At the ML-HSE06 level, MnPdAg2O5 (No. 123) shows a predicted band-gap energy of 0.26 eV.